ThPa3V5Si3O28 (P1) by ML-r²SCAN → ΔH_f -3.08 eV atom⁻¹
amorphous Zn61Zr39 at 1.707 g/cm³ by ML-r²SCAN+rVV10 (remark: a learned potential made the glass) → Young's modulus E 81 GPa
AgSr2AlSe4 (Pmn21), (120) surface by ML-r²SCAN+rVV10 → surface energy γ 0.51 J m⁻²
V2O3F3 (Pmmm) by ML-HSE → estimated band gap E_g 2.41 eV
non-crystalline niobium strontium oxide (Sr/(Nb+Sr) = 0.39) by ML-r²SCAN+rVV10 (remark: a learned potential made the glass) → ΔE_form -3.07 eV atom⁻¹
Na(110)–KCl(110) interface by ML-r²SCAN+rVV10 with HSE06 band edges → electron Schottky barrier 1.21 eV
Mg4CdTe5 (101) (C2/m) by ML-r²SCAN+rVV10 → surface energy γ 0.41 J m⁻²
Ho3BiS6 (P2_1/m) by ML-r²SCAN → optical dielectric constant calculated with r2SCAN 7.60
Sc4Sn3Sb3Te18 (C2/c) by ML-r²SCAN+rVV10 → modulus of rigidity (G) 12.5 GPa
SrSc2Si3O10 (P2_1/m), O monovacancy (V_O), at the allowed chemical potentials that minimize its formation energy by ML-r²SCAN with HSE06 band edges (remark: further charges may be stable) → ΔH_f (E_F = E_VBM + E_g/2) 0.91 eV
Cd3Ga2Sn3O12 (P1) by ML-r²SCANh → ε_s 15.6
SrGeTeO6 (P312), N at the O position (N_O) by ML-r²SCAN with HSE06 band edges (remark: further charges may be stable) → acceptor ionization energy (0/-1) 3.16 eV